Output of a DFT surrogate for materials that may not exist (not simulated directly).

When triclinic Sr2CoF6 (space group No. 2) is calculated with ML-r²SCAN+U, the modulus of elasticity is 84 GPa.
We ran ML-r2SCAN on rhombohedral Ti3V2MoN6 (space group No. 166) and found that its modulus of elasticity is 472 GPa.
We ran ML-r2SCAN on rhombohedral Y2Pd3Pt (space group No. 166) and found that its modulus of elasticity is 144 GPa.
When cubic Mn15Pt16Sn (space group No. 225) is calculated with ML-r2SCAN, the modulus of elasticity is 197 GPa.
When orthorhombic Ba6Sc2Se3O18 (space group No. 71) is calculated with ML-r2SCAN, the modulus of elasticity is 180 GPa.
When BiSb (space group P63/mmc) is calculated with ML-r2SCAN, the modulus of elasticity is 52 GPa.
When hexagonal Hf2ZnN (space group No. 194) is calculated with ML-PBEsol, the modulus of elasticity is 232 GPa.
When rhombohedral Sc2Pt2Zn15 (space group No. 166) is calculated with ML-r2SCAN, the modulus of elasticity is 133 GPa.